# Neural-network predictions for possibly hypothetical materials (not simulated directly)

| compound | symmetry | system | functional | remark | transition level above valence band (+1/0) [eV] |
|---|---|---|---|---|---|
| SrLaMgTaO6 | Pc | Cu on La's site | ML-r2SCAN with HSE06 band edges | further charges may be stable | 0.95 |
| BaAl$_4$O$_7$ | Pnma | Cl$_{Ba}$ | ML-r2SCAN with HSE06 band edges | further charges may be stable | 1.17 |
| BaPdS$_2$ | I4$_1$/amd | Ba$_{i}$ | ML-HSE06 | further charges may be stable | 1.64 |
| GeBi2As2Se4S4 | F-43m | Ge on As's site | ML-r2SCAN+rVV10 with HSE06 band edges | further charges may be stable | 0.54 |
| Zn$_3$WO$_6$ | C2/c | H$_{i}$ | ML-DD-RSH-CAM | further charges may be stable | 4.36 |
| C$_{18}$H$_{32}$MgN$_6$O$_8$ | C2 | V$_{O}$ | ML-r2SCAN+rVV10 with HSE06 band edges | further charges may be stable | 1.88 |
| Mg$_2$TaON$_2$ | P6$_3$/mmc | Mg$_{i}$ | ML-r2SCAN with HSE06 band edges | further charges may be stable | 1.39 |
| SrSn$_3$Te$_4$ | Ibam | Te$_{Sn}$ | ML-HSE06 | further charges may be stable | 0.07 |
| double perovskite Ca$_2$NiWO$_6$ | - | Ca$_{Ni}$ | ML-HSE06 | further charges may be stable | 0.54 |
| C$_6$H$_4$N$_4$S$_3$ | P2$_1$/c | N$_{H}$ | ML-DD-RSH-CAM | further charges may be stable | 0.62 |
| Ag2CdGeTeSe3 | Cm | Sb on Ge's site | ML-HSE06 | further charges may be stable | 0.59 |
| Sr$_3$Al$_2$As$_4$ | C2/c | V$_{As}$ | ML-r2SCAN with HSE06 band edges | further charges may be stable | 1.12 |